Surrogate-model predictions (not simulated directly).

- junction between In0.1875Ga0.8125As0.0625Sb0.9375 and AlAs1−xSbx (x = 0.5625) on a (001) In0.125Al0.875As substrate: ML-HSE06 + SOC (remark: this method failed a lab check) hole barrier from the first layer into the second 0.9 eV